# Neural-network predictions

Crystal & Symmetry & System & Method & Work function Φ [eV] \\
\hline
YNiMn & P4/nmm & (001) surface & ML-r²SCAN & 2.91 \\